# Machine-learning estimates for possibly hypothetical materials

[ML-r2SCAN meta-GGA] C7H6O4 (space group #74): electronic permittivity by r2SCAN = 2.8
[ML-r2SCAN meta-GGA] La3VO6 (space group #36): electronic permittivity by r2SCAN = 4.6
[ML-HSE06 hybrid DFT] RaSrMnSe3 (space group #62): electronic permittivity = 5.2
[ML-r2SCAN meta-GGA] LiTm2Cu2PS7 (space group #121): electronic permittivity by r2SCAN = 6.9
[ML-r2SCAN+rVV10 and HSE06] C13H11NO3S (space group #2): electronic permittivity = 3.0
[ML-r2SCAN meta-GGA] La(CN2)F (space group #63): electronic permittivity = 4.0
[ML-HSE06 hybrid DFT] AgNp(PO4)2 (space group #2): electronic permittivity = 3.4
[ML-r2SCANh] CdGa2S4 (space group I-4): electronic permittivity = 5.1
[ML-HSE06 hybrid DFT] Ga2Ni3MoS3O18 (space group #2): electronic permittivity = 3.3
[ML-HSE06 hybrid DFT] MnMg2MoO6 (space group #15): electronic permittivity = 4.3
[ML-r2SCANh] Tl2BaCr2O8 (space group R-3m): electronic permittivity = 4.0
[ML-PBE0] KIO4 (space group #198): electronic permittivity = 2.3
[ML-HSE06 hybrid DFT] Ba2LaWO6 (space group #12): electronic permittivity = 4.5
[ML-r2SCAN meta-GGA] ScB2N3 (space group #36): electronic permittivity = 6.1
[ML-r2SCAN and HSE06] Eu2(CO2)Cl2 (space group C2/m): electronic permittivity = 3.1
[ML-HSE06 hybrid DFT] CoFe2SiO4 (space group #8): electronic permittivity = 4.8